rhombohedral CsK$_{2}$SbCl$_{6}$ in R3 by ML-r2SCAN+rVV10 -> c-axis electron effective mass 2.19 m_e
tetragonal Cs$_{2}$KOBr in P4/mmm by ML-r2SCAN+rVV10 shifted to the HSE06 gap -> direct-transition absorption onset at α = 10 × 10⁴ cm⁻¹ 4.34 eV
Bi2SeS2 in Cmc21 by ML-r²SCAN -> maximum piezoelectric energy-harvesting figure of merit (FOM) 1.73 GPa
tetragonal ScAu$_{2}$GaSb in I-4m2 by ML-r²SCAN -> solar absorptance α$_{s}$ (opaque) 37.0 %